At the ML-r²SCAN level, Ba2Cu2PaS5 (C2/m) (remark: without LO-TO splitting) shows a highest phonon wavenumber at q = 0 (without LO–TO splitting) of 321 cm^-1.
At the ML-r²SCAN level, trigonal CuHfPS (#156) (temperature: 300) shows a κL (avg., isotopically pure, 300 K, r2SCAN-BTE) of 5.6 W/m·K.